Compound, Symmetry, Functional, Direct absorption coefficient at 589 nm [per μm]
Al3Cl7S, #156, ML-r²SCAN+rVV10 shifted to the HSE06 gap, 0
Sr6GeBi3P, P-43m, ML-r²SCAN shifted to the HSE06 gap+SOC, 32
BrCr2IS2, #25, ML-r²SCAN+rVV10 shifted to the HSE06 gap, 14
AuCrF5, #12, ML-r²SCAN+U shifted to the HSE06 gap, 0
HgSe6Si2Zn, #8, ML-r²SCAN+rVV10 shifted to the HSE06 gap, 0
olivine-type LiO4ScSi, -, ML-r²SCAN shifted to the HSE06 gap, 0
KO2PaSe, #99, ML-r²SCAN shifted to the HSE06 gap+SOC, 0
K2TeO3 (potassium tellurite), #14, ML-r²SCAN+rVV10 shifted to the HSE06 gap, 0
Mg2N4VY, #31, ML-r²SCAN shifted to the HSE06 gap, 0
C3H3NiKO6, P213, ML-r²SCAN+U+rVV10 shifted to the HSE06 gap, 0
CsGeS4Sm, #14, ML-r²SCAN+rVV10 shifted to the HSE06 gap, 0
As2ErO24P5V2, #3, ML-r²SCAN shifted to the HSE06 gap, 0
Ca2O16Th7, #148, ML-r²SCAN shifted to the HSE06 gap, 0
In2NpO4, I4/mmm, ML-r²SCAN shifted to the HSE06 gap, 1
Mn4NbTe3F16, P1, ML-r²SCAN shifted to the HSE06 gap+SOC, 0
HfO6SeSn, #14, ML-r²SCAN shifted to the HSE06 gap, 0
GeLu2MnS6, #12, ML-r²SCAN shifted to the HSE06 gap, 3
CdN2, P41212, ML-r²SCAN+rVV10 shifted to the HSE06 gap, 0
Te3H8C16N2F, #8, ML-r²SCAN shifted to the HSE06 gap, 7
CGeP2S8Tl, #6, ML-r²SCAN shifted to the HSE06 gap+SOC, 0
KCs2O(OH), I4mm, ML-r²SCAN shifted to the HSE06 gap, 0
Cu(CO)(HSO4), P21/c, ML-r²SCAN+rVV10 shifted to the HSE06 gap, 0
Bi2W3O10(TeO3)2, C2/c, ML-r²SCAN shifted to the HSE06 gap, 0
F2NO4RbS2, #14, ML-r²SCAN shifted to the HSE06 gap, 0